Estimated by a model fitted to DFT

1. trigonal Pr₂O₃(0001)/Ag₃AsS₄(010): estimated r2SCAN+rVV10 work of separation 1.04 J/m²
2. OsAl₂(110)/AlInN₂(100) [wurtzite (11-20)]: estimated r2SCAN+rVV10 work of separation 2.32 J/m²
3. ScRh₃(111)/BaNiO₃(101̄0): estimated r2SCAN+rVV10 (remark: this method failed a lab check: work of separation) work of separation 1.66 J/m²
4. Ni₂Ge(100)/cubic C(110): estimated r2SCAN+rVV10 (remark: this method failed a lab check: work of separation) work of separation 3.3 J/m²
5. Fm-3m ThGe(100) on I4/mmm La2O2Te(103): estimated r2SCAN+rVV10 (remark: this method failed a lab check: work of separation) work of separation 1.43 J/m²
6. Cs₂S₃(010)/Ga₂AsP(001) [zincblende (100)]: estimated r2SCAN+rVV10 work of separation 0.62 J/m²
7. Ti₂O₃(0001)/Zr(0001): estimated r2SCAN+rVV10 work of separation 2.21 J/m²
8. Nb₃Te(110)/HfMo₂(110): estimated r2SCAN+rVV10 work of separation 6.37 J/m²
9. NiGe(101)/CdBr₂(0001): estimated r2SCAN+rVV10 (remark: this method failed a lab check: work of separation) work of separation 0.26 J/m²
10. ZrIr₃(111)/hexagonal NbN(101̄0): estimated r2SCAN+rVV10 work of separation 3.06 J/m²
11. Ta₂B(211)/CaO(100): estimated r2SCAN+rVV10 (remark: this method failed a lab check: work of separation) work of separation 1.13 J/m²
12. Ta₂C(0001)/HfB₁₂(111): estimated r2SCAN+rVV10 work of separation 8.1 J/m²
13. Si₃Ge(110) [diamond structure (100)]/SrMoO₄(001): estimated r2SCAN+rVV10 work of separation 1.38 J/m²
14. Pm-3m HoTl(111) on P4/nmm TaMoN(001): estimated r2SCAN+rVV10 work of separation 1.77 J/m²
15. SrTiO₃(100)/BeTe(110): estimated r2SCAN+rVV10 work of separation 0.49 J/m²
16. Im-3m Li(110) on Pm-3m LaCd(100): estimated r2SCAN+rVV10 work of separation 1.4 J/m²